# Predictions of a model fitted to DFT

With ML-DFT-r2SCAN, we obtain for a dilute C solute in Rh in P63/mmc an E_sol relative to the pure solute element of 1.75 eV.
With ML-DFT-r2SCAN, we obtain for a dilute Mn solute in Ag in P63/mmc an E_sol relative to the pure solute element of 0.23 eV.
With ML-DFT-r2SCAN, we obtain for a dilute La dopant in fcc Al an E_sol relative to the pure solute element of 0.45 eV.
With ML-DFT-r2SCAN, we obtain for a dilute Mn solute in Zr in P6/mmm an E_sol relative to the pure solute element of 0.37 eV.